Approximate values from a learned model for materials that may not exist.

We ran ML-HSE06 hybrid DFT on H at an interstitial site in trigonal HfSe2 (P-3m1) (remark: further charges may be stable) and found that its ε(+1/0) − Ev is 1.05 eV.